PdCuF5 in C2/c by ML-HSE06 -> refractive index 2.13
V3CrMo2O10 in Cmmm by ML-HSE06 -> refractive index 2.56
FeCoP4O12 in C2/c by ML-r2SCAN+U and HSE06 -> refractive index 1.627
yttrium(III) telluride (Y2Te3) in C2/m by ML-HSE06 -> refractive index 2.81
Mg14CrCoRuO18 in Pmmm by ML-r2SCAN+U and HSE06 -> refractive index 1.87
AsPO4 in Pnma by ML-r2SCAN and r2SCAN+rVV10 -> refractive index 1.78
GeTa(PS4)3 in R3c by ML-HSE06 -> refractive index 2.30
Y2Ge2O7 in Fd-3m by ML-r2SCAN+U, of the electrons alone, at long wavelengths -> refractive index 2.01